According to ML-HSE06 on a learned potential's paths, migration of the sulfur interstitial in FeNa6S4 (P6_3mc, hexagonal) (path: the easiest) has a migration barrier of 0.75 eV. At the ML-r2SCAN+rVV10 on a learned potential's paths level, boron vacancy (v(B)) diffusion in LiBS2 (Pna2_1, orthorhombic) (ion charge: 2, path: the easiest) shows a migration barrier of 1.40 eV. According to ML-r2SCAN+rVV10 on a learned potential's paths, sulfur vacancy (v(S)) diffusion in Gd2Te2S (R-3m, rhombohedral) (ion charge: -2, path: the easiest) has a migration barrier of 1.76 eV. At the ML-r2SCAN+rVV10 on a learned potential's paths level, migration of the cadmium interstitial in CdS (F-43m, cubic) (ion charge: 2, path: the easiest) shows a migration barrier of 0.56 eV. At the ML-r2SCAN on a learned potential's paths level, silicon vacancy (Va(Si)) diffusion in GaVSi2 (P4/nmm, tetragonal) (path: the easiest) shows a migration barrier of 0.55 eV. At the ML-r2SCAN on a learned potential's paths level, magnesium vacancy (v(Mg)) diffusion in TiMg2O4 (Fd-3m, cubic) (ion charge: 2, path: the easiest) shows a migration barrier of 0.92 eV. According to ML-r2SCAN on a learned potential's paths, iron vacancy (v(Fe)) diffusion in inverse Heusler CoFe2Ge (path: the easiest) has a migration barrier of 0.93 eV. At the ML-r2SCAN on a learned potential's paths level, migration of the ruthenium interstitial in BiRuLa3 (Pnma, orthorhombic) (path: the easiest) shows a migration barrier of 0.71 eV. At the ML-HSE06 on a learned potential's paths level, lead vacancy (v(Pb)) diffusion in Pb6ScCrB6O18 (R-3, rhombohedral) (ion charge: 2, path: the easiest) shows a migration barrier of 1.72 eV. At the ML-r2SCAN on a learned potential's paths level, magnesium vacancy (v(Mg)) diffusion in Mg (Fm-3m, cubic) (path: the easiest) shows a migration barrier of 0.42 eV. At the ML-r2SCAN on a learned potential's paths level, niobium vacancy (v(Nb)) diffusion in Nb36PbSr5O96 (Pm, monoclinic) (ion charge: 1, path: the easiest) shows a migration barrier of 2.62 eV. According to ML-HSE06 on a learned potential's paths, migration of the sulfur interstitial in Mo4GaS8 (R3m, rhombohedral) (path: the easiest) has a migration barrier of 0.56 eV.